Crystal & Space group & Method & Plasma energy [eV] \\
\hline
monoclinic Ga$_2$Pd$_4$SnZr & No. 6 & ML-r²SCAN & 4.2 \\